A machine-learned model estimated all of the following values to approximate the stated functional; they are not calculations or measurements. Some random noise has been added.

Using surrogate r2SCAN+rVV10, we find that the relaxed adhesion energy (work per area to split the interface, minimized over which surface keeps the impurity) for Nb(110) deposited over Cr at a coverage of 1/2 ML on Ta₂C(0001) (anti-CdI2 type) (remark: this method has passed no lab check, and failed one on pairs that react) is 4.3 J m-2.
This section concerns Co(0001)/Ta₂O₅(100) (B-type pentoxide type) with Zr at 1/2 monolayer coverage between film and substrate (remark: this method failed a lab check: a work of adhesion's change between two substrates), whose work of separation after relaxation in surrogate r2SCAN+rVV10 is 2.6 J m-2.
Evaluating the interfacial work of separation for NaTaO₃(010) (orthorhombic perovskite type) covered first with 0.80 ML of C and then with Cu(111) (remark: not checked against measurements) with surrogate r2SCAN gives 0.4 J m-2.
Using surrogate r2SCAN+rVV10, we find that the relaxed film-substrate work of separation for the interface between Sb(0001) and W₂C(111) (ζ-Fe2N type) containing 4.8e14 O atoms per square centimetre (remark: this method has passed no lab check, and failed one on pairs that react) is 0.53 J m-2.
With surrogate r2SCAN+rVV10, the work of separation (relaxed separated slabs minus the joined interface, per unit area, with the impurity on its preferred side) for an interface holding B at 13.0 atoms per nm² between Fe(110) and PtCoO₂(112̄0) (delafossite type) (remark: this method has passed no lab check, and failed one on pairs that react) is 3.34 J m-2.
The entry for a layer of Bi(0001) on a substrate of LaScO₃(010) (orthorhombic perovskite type) with 3.8 atoms of B per square nanometre sandwiched between them (remark: this method failed a lab check: a work of adhesion's change between two substrates) records the surrogate r2SCAN+rVV10 relaxed separation energy per unit area as 1.2 J m-2.
When a film of W(110) on TaN(001) (rock salt structure) with 9.4 S atoms per square nanometre at the interface (remark: this method has passed no lab check, and failed one on pairs that react) is treated with surrogate r2SCAN+rVV10, the relaxed separation work is 1.29 J m-2.
For the Pt(001)/SiO₂(101) (α-cristobalite structure) boundary decorated with F at an areal density of 5.7 nm^-2 (remark: this method failed a lab check: a work of adhesion's change between two substrates), the relaxed separation work at the surrogate r2SCAN+rVV10 level of theory is 0.5 J m-2.
Q: What is the surrogate r2SCAN+rVV10 work of adhesion (energy per area to part the interface into relaxed surfaces, leaving the impurity where the energy is lower) for the interface between RuAl(110) and Al₂O₃(100) (β-gallia structure) containing 5.1 atoms/nm² of P (remark: this method failed a lab check: a work of adhesion's change between two substrates)? A: 0.3 J m-2.
Density functional theory with surrogate r2SCAN+rVV10 puts the relaxed work of separation (cost per unit area of detaching the film, with the impurity on the more favourable face) for the Sn(100)/RuB₂(210) (ruthenium diboride type) interface with F at a dose of 1.3e15 cm^-2 (remark: this method has passed no lab check, and failed one on pairs that react) at about 1.0 J m-2.
Based on surrogate r2SCAN+rVV10, the interfacial work of separation (both surfaces relaxed, impurity retained by the one that binds it more strongly) for Pd(001) bonded to Y₂SiO₅(1̄11) (X2 oxyorthosilicate type) with C at a coverage of 0.89 ML in between (remark: this method failed a lab check: a work of adhesion's change between two substrates) is estimated at 1.0 J m-2.
